Approximate values: calculated results with some random noise added.

Property: ε(+/0) − Ev; system: an oxygen vacancy paired with a fluorine dopant on an oxygen site in cubic Y2O3; approximate r2SCAN value: 3.92 eV.
If approximate HSE06 is used for Na on Mg's site next to a vacancy of Mg in MgO (Fm-3m), the resulting ε(2-/3-) − Ev is 1.83 eV.
System: a calcium dopant on a hafnium site paired with an aluminum dopant on a hafnium site in monoclinic HfO2 (remark: the host may rearrange around Al_Hf–Ca_Hf(-1)); functional: approximate PBE0; ε(-/3-) − Ev: about 2.5 eV.
We report the approximate HSE06 ε(+/0) − Ev for a nitrogen vacancy paired with a tin dopant on a gallium site in hexagonal GaN as about 2.7 eV.
Note that the approximate r2SCAN ε(0/-) − Ev for platinum at a substitutional site paired with arsenic at a substitutional site in Si-I is 1.02 eV.
Here the ε(-/2-) − Ev for Ca on Zr's site next to Mg on Zr's site in monoclinic ZrO2 (P21/c) (remark: the host may rearrange around Ca_Zr–Mg_Zr(-1); the host may rearrange around Ca_Zr–Mg_Zr(-2)) is given by approximate r2SCAN as about 0.8 eV.
